{"compound": "orthorhombic PtGe₂(010)/orthorhombic Cu₂SnTe₃(010), fit 4", "method": "ML-r²SCAN+rVV10", "shortest distance across [Å]": 2.44}
{"compound": "PdNi₂Se₆", "space_group": "C2/m", "method": "ML-r²SCAN+rVV10", "hydrostatic bulk modulus [GPa]": 47}